Surrogate-model predictions

We ran ML-predicted r2SCAN+rVV10 on I-42d CuAlSe2(110) on P63mc PbI2(0001) and found that its work of separation is 0.2 J/m².
We ran ML-predicted r2SCAN+rVV10 on P63/mcm Zr5Si3(0001) on P4/mmm CoPt(100) and found that its work of separation is 4.46 J/m².
When a monoclinic Nb2O5 (001)/orthorhombic LiC (101) junction is calculated with ML-predicted r2SCAN+rVV10, the work of separation is 0.58 J/m².
When a trigonal TiTe2 (0001)/hexagonal MoSe2 (0001) junction is calculated with ML-predicted r2SCAN+rVV10 (remark: this method failed a lab check: work of separation), the work of separation is 0.3 J/m².